Learned estimates of DFT results for real and hypothetical materials (not calculations)

Task: estimate the ML-r2SCAN+rVV10 with HSE06 band edges result for the NiSi2(110)/monolayer MoTe2 contact (remark: this method failed a lab check).
Answer: electron barrier 0.81 eV

Task: estimate the ML model of a dielectric-dependent hybrid with spin–orbit coupling result for the junction between PbGeO3 and PbTiO3 (substrate: PbSnO3(001)) (remark: this method failed a lab check).
Answer: hole barrier from the first layer into the second -0.25 eV

Task: estimate the ML-DFT-HSE06 result for antisite Sb on the Y sublattice (SbY) in Ca3Y2Sb4 in Pc (remark: further charges may be stable).
Answer: transition level above valence band (+1/0) 0.09 eV

Task: estimate the ML-DFT-r2SCAN result for NiCdF4 in R-3m (remark: without LO-TO splitting).
Answer: highest zone-center phonon frequency 462 cm⁻¹

Q: What does ML-r2SCAN+rVV10 give for Ba6MnN in C2/m?
A: The plasma frequency is 1.27 eV.

Q: What does ML-DFT-r2SCAN give for a neutral vacancy on the Au sublattice (VAu) in Au2In3 in P-3m1 (Au-rich)?
A: The formation energy is 0.62 eV.

Q: What does ML-r2SCAN with HSE06's shift give for aluminum boron magnesium silicon oxynitride glass (B/(Al+B+Mg+Si) = 0.29, Mg/(Al+B+Mg+Si) = 0.21, Si/(Al+B+Mg+Si) = 0.12, N/(N+O) = 0.06) (remark: a learned potential made the glass; this method failed a lab check)?
A: The estimated Tauc gap is 5.90 eV.

Task: estimate the ML-r2SCAN with HSE06 band edges result for O-site N (NO) in Al6TeO12 in R-3 (in the growth that favours it most) (remark: further charges may be stable).
Answer: formation energy with Fermi level in mid gap 4.40 eV

Task: estimate the ML-DFT-r2SCAN result for Sr2PdHg3Zn4 in P-4m2.
Answer: shear modulus 13.3 GPa

Task: estimate the ML-r2SCAN+U+rVV10 result for K12VNi3Cl23 in Cc.
Answer: hole mass 11.3 m_e

Task: estimate the ML-DFT-r2SCAN result for a (211)-oriented CuAuGa2 surface in Fm-3m.
Answer: work function 4.52 eV

Q: What does ML-DFT-r2SCAN give for LaMo6Te8 in R-3?
A: The resistivity at 300 K is 281 μΩ cm.

Q: What does ML-rev-vdW-DF2 give for CdFe3Cu2Al4 in P4/mmm?
A: The formation energy is -0.23 eV per atom.

Q: What does ML-r2SCAN with HSE06 band edges give for 6H-SiC(0001) contacted by V3Pt (remark: this method failed a lab check)?
A: The electron barrier is 0.82 eV.

Q: What does ML-r2SCAN+rVV10 give for In0.82Si0.13Sn0.05O1.59 glass (remark: a learned potential made the glass)?
A: The density is 6.33 g/cm³.

Task: estimate the ML-r2SCAN+rVV10 result for Rb28H7RuBr16Cl9 in P2/m.
Answer: bulk modulus 15.7 GPa

Q: What does ML-r2SCAN+rVV10 give for Ti5Nb5S2 in Cmmm?
A: The formation energy is -0.49 eV per atom.

Task: estimate the ML-DFT-r2SCAN result for MgCdTeS in I4/mmm.
Answer: bulk modulus 45.9 GPa

Q: What does an ML model of the study of a defect (r2SCAN, against HSE06's band edges) give for vanadium-site W (W_V) in Cs4VSe4 in P4_32_12 (remark: further charges may be stable)?
A: The defect's formation energy in mid-gap, under the growth that favours it is 0.96 eV.

Task: estimate the ML-RPBE result for the (210) surface plane of titanium monosilicide (TiSi) in Pnma.
Answer: adsorption energy of N by RPBE -0.71 eV

Q: What does ML-r2SCAN with HSE06 band edges give for GaSb(001) contacted by TaNi3 (remark: this method failed a lab check)?
A: The electron barrier is 0.42 eV.

Q: What does ML-DFT-r2SCAN give for AuLiSnS3 in Cmcm?
A: The hole mass is 0.77 m_e.

Task: estimate the ML-r2SCAN+rVV10 result for a (112)-oriented EuCoCd2 surface in Cmcm.
Answer: surface energy 1.00 J/m²

Task: estimate the ML-r2SCAN with HSE06 band edges result for Si(110) contacted by YGa2, with segregated Se (remark: this method failed a lab check).
Answer: electron barrier 0.40 eV